compound & symmetry & system & theory & remark & result \\
\hline
BaH2 & Pa-3 & - & ML-r2SCAN meta-GGA & without LO-TO splitting & highest optical phonon frequency at Γ 993 1/cm \\
tetragonal Zn$_{4}$NaP$_{3}$ & P4/mmm & evaluated at temperature T = 300 K & ML-r2SCAN meta-GGA & - & lattice contribution to thermal conductivity in the isotopically pure limit 1.85 W m-1 K-1 \\
tetragonal SnPd$_{5}$Si & P4/mmm & (110) face & ML-r2SCAN meta-GGA & - & r2SCAN-calculated adsorption energy E$_{ads}$ for H$_{2}$O -0.52 eV \\
c-BN(110) with a TaSi$_{2}$ overlayer & - & - & ML-r2SCAN with HSE06 band edges & this method failed a lab check & barrier height Φ$_{Bn}$ 2.86 eV \\
trigonal AgPdBa$_{2}$N & P3m1 & - & ML-r2SCAN meta-GGA & - & ħω_p 1.66 eV \\
a-Te$_{63}$Ge$_{19}$Y$_{18}$ & - & - & ML-HSE06 hybrid DFT & a learned potential made the glass & predicted electronic band gap ignoring tail states 1.57 eV \\
trigonal InNaSeS & P3m1 & - & ML-r2SCAN meta-GGA & - & ΔE$_{f}$ -1.01 eV/atom \\
monoclinic Li$_{2}$Cu(CO$_{3}$)$_{2}$·3H$_{2}$O & P2$_{1}$/c & - & ML-HSE06 hybrid DFT & - & predicted bandgap energy 4.41 eV \\
Pt(001) on Si-ended W5Si3(110) (W5Si3 structure) & - & - & ML-r2SCAN+rVV10 & this method failed a lab check & W$_{sep}$ 4.58 J/m2 \\
TaNi2Ga on GaAs(001) & - & - & ML-r2SCAN meta-GGA & - & areal energy density of the interface 1.00 J/m2 \\
I dissolved in Ni at 650 K & - & - & ML-r2SCAN meta-GGA & - & free energy change per solute atom on segregation from the bulk to grain boundaries -1.32 eV \\
amorphous Fe41Si31W28 oxide & - & - & ML-r2SCAN meta-GGA & a learned potential made the glass & static relative permittivity 8.1 \\
triclinic Mo$_{2}$SnSi$_{4}$O$_{12}$ & P$\bar{1}$ & - & ML-r2SCAN+U & without LO-TO splitting & highest optical phonon frequency at Γ 1141 1/cm \\
tetragonal ordered In$_{0.5}$Ga$_{0.5}$As & I$\bar{4}$2d & Zn-for-In substitution, in the growth environment that most promotes this defect & ML-r2SCAN+rVV10 with HSE06 band edges & further charges may be stable & defect formation energy with E$_{F}$ halfway between the VBM and CBM 0.14 eV \\
rhombohedral SmKTe$_{2}$SeS$_{7}$ & R$\bar{3}$m & - & ML-r2SCAN+rVV10 & - & K$_{0}$ 25.8 GPa \\
triclinic C$_{21}$H$_{19}$Si & P1 & - & ML-r2SCAN+rVV10 & - & shear modulus 4.87 GPa \\